Surrogate-model predictions

* film of tetragonal FePt (001) on NaCl-type ThP (100): ML-predicted r2SCAN+rVV10 work of separation 3.3 J/m²
* film of orthorhombic RuB2 (100) on tetragonal MgF2 (101): ML-predicted r2SCAN+rVV10 (remark: this method failed a lab check: work of separation) work of separation 0.7 J/m²
* film of Cu3Au-type VIr3 (100) on olivine-type BeAl2O4 (101): ML-predicted r2SCAN+rVV10 (remark: this method failed a lab check: work of separation) work of separation 2.3 J/m²
* Ba (110) deposited on V-terminated V3Si (111) (A15 structure): ML-predicted r2SCAN+rVV10 (remark: this method has passed no lab check, and failed one on pairs that react) work of separation 1.7 J/m²
* Fm-3m Cu(110) on P6/mmm LaGa2(10-11): ML-predicted r2SCAN+rVV10 work of separation 2.4 J/m²
* film of hexagonal Ru2B3 (10-12) on orthorhombic BaPdS2 (010): ML-predicted r2SCAN+rVV10 (remark: this method failed a lab check: work of separation) work of separation 1.6 J/m²
* Tl (0001) deposited on Ta2Si (112) (CuAl2 structure): ML-predicted r2SCAN+rVV10 (remark: this method has passed no lab check, and failed one on pairs that react) work of separation 1.8 J/m²
* Sr (111) deposited on GeO2 (110) (rutile structure): ML-predicted r2SCAN+rVV10 (remark: this method failed a lab check: a work of adhesion's change between two substrates) work of separation 2.4 J/m²